# Machine-learning estimates for real and hypothetical materials (not simulated directly)

## Mn$_2$InSbO$_6$ (R3)
ML-r²SCAN+U results
CBM effective mass: 0.3 m₀